Estimates, from a fitted model

Columns: ML-estimated relative permittivity; ML-estimated volume per atom [Å³]; ML-estimated melting point T_m [kelvins]
HPb4ClO4: 19 19.60 909
La1.66Y0.34O3: 18 17.38 2427
AlGeHNiO5: 8 9.46 1577
Ba2LaNbTe6 (C2/m): 25 34.3 1479
Ba0.4Sr1.6ZrPtO6 (Fm-3m, cubic): 22 13.32 2310
NiZrV2S8: 24 18.36 1223
Cu3LaP3O12 (R-3): 8 11.89 1402
SrZrGe3O9: 10 14.39 1786
CdZrS3: 28 22.2 1431
Al0.93B0.07N (P63mc): 10 10.17 2352
BaHCl0.75F0.25: 9 22.3 1161
Ti0.023Cr1.8018Fe0.2002S3 (R-3, rhombohedral): 19 17.11 1537
Ba2FeGe2O7: 10 16.40 1647
MnRuF6: 6.3 13.66 814
MgCu3Ge4O12: 17 9.61 1509
Eu2O2(CN2): 12 14.29 1695